Machine-learning estimates, not calculations

surrogate HSE06 predicts that Ca on Al's site next to Cu on Al's site in α-Al2O3 [R-3c] has a binding energy of the complex (neutral pair from neutral constituents, energy cost of separating the pair) of 0.89 eV.